Machine-learning estimates, not calculations

- thortveitite-type yttrium disilicate (110) with a strontium(111) overlayer: ML-estimated r2SCAN+rVV10 (remark: this method failed a lab check: a work of adhesion's change between two substrates) work of separation 0.81 J/m²
- tantalum(110)/aluminum(100) interface: ML-estimated r2SCAN+rVV10 work of separation 4.4 J/m²
- Pm-3m YMg(110) on Fd-3m NdPt2(100): ML-estimated r2SCAN+rVV10 work of separation 3.05 J/m²
- pentamolybdenum trisilicide (110)/dicobalt silicide (100) interface: ML-estimated r2SCAN+rVV10 work of separation 5.02 J/m²
- Sr-terminated orthorhombic perovskite-type strontium zirconate (010) with a thallium(0001) overlayer: ML-estimated r2SCAN+rVV10 (remark: this method failed a lab check: a work of adhesion's change between two substrates) work of separation 0.6 J/m²
- niobium phosphide (103)/GST124(0001) interface: ML-estimated r2SCAN+rVV10 (remark: this method failed a lab check: work of separation) work of separation 0.6 J/m²
- chromium(111)/lithium(111) interface: ML-estimated r2SCAN+rVV10 work of separation 1.98 J/m²
- zinc fluoride (110)/KHgF3(100) interface: ML-estimated r2SCAN+rVV10 work of separation 1.09 J/m²
- P4/mmm CuAu(101) on Fm-3m TaN(100): ML-estimated r2SCAN+rVV10 work of separation 2.17 J/m²
- I4/mcm Mo2B(101) on R-3 ZnSnF6(01-12): ML-estimated r2SCAN+rVV10 (remark: this method failed a lab check: work of separation) work of separation 1.67 J/m²
- tantalum hemicarbide (0001)/indium bismuthide (102) interface: ML-estimated r2SCAN+rVV10 work of separation 2.38 J/m²
- P4/nmm TaMoN(001) on Pmn21 AgCu2PS4(010): ML-estimated r2SCAN+rVV10 (remark: this method failed a lab check: work of separation) work of separation 1.08 J/m²
- diyttrium carbide (0001)/In4Sn3O12(01-1) interface: ML-estimated r2SCAN+rVV10 (remark: this method failed a lab check: work of separation) work of separation 4.23 J/m²
- nickel carbide (10-14)/silver oxide (100) interface: ML-estimated r2SCAN+rVV10 (remark: this method failed a lab check: work of separation) work of separation 3.37 J/m²
- YbIn(111)/cubic niobium nitride (100) interface: ML-estimated r2SCAN+rVV10 work of separation 1.62 J/m²
- Fm-3m Ir(111) on Fd-3m HfMo2(110): ML-estimated r2SCAN+rVV10 work of separation 5.89 J/m²